Output of a DFT surrogate for known or invented materials.

According to ML-r2SCAN+rVV10, the cubic BaSi2S5 (110) surface (Fd-3m) has an E − E_VBM of occupied surface states of 0.9 eV.

According to ML-r2SCAN meta-GGA, the orthorhombic GaAlGeO5 (010) surface (Pbam) has an E − E_VBM of occupied surface states of 0.44 eV.